Rough figures, taken from calculations and perturbed at random.

For the valence band lineup (AlInP<sub>2</sub> measured from InSe) for tetragonal AlInP<sub>2</sub>(100) [zincblende (110)] on an indium monoselenide (0001) (P6<sub>3</sub>/mmc) substrate, the approximate r2SCAN+rVV10 with HSE06 band edges value is about -0.2 eV.
Density functional theory with approximate HSE06 puts the 3D migration energy barrier E<sub>m</sub> for Cu interstitial migration in 3C-carborundum (+1 charge state) at about 1.94 eV.
Going by approximate r2SCAN, the E(solute at interface) − E(solute in bulk InP) for N substituting for As or P at the In<sub>0.5</sub>Ga<sub>0.5</sub>As/InP(001) interface (sheet concentration of 0.72×10¹⁴ atoms/cm²) should be 0.0 eV.
The approximate r2SCAN+rVV10 with HSE06 band edges prediction for the conduction band lineup (HfNCl measured from BiITe) of hafnium nitride chloride/BiITe bilayer is about 0.43 eV.
